Estimates, from a fitted model

ML-estimated workfunction [electronvolts]
Co2O (space group Pn-3m): 4.70
Li2PdC4S4N4: 5.12
BaCuSeCl: 4.73
HfMnNi: 3.91
NaSr2Fe5As5: 1.99
RbFe2P2: 1.36
Fe3AgIr21: 5.20
Zr5FeBi3: 4.00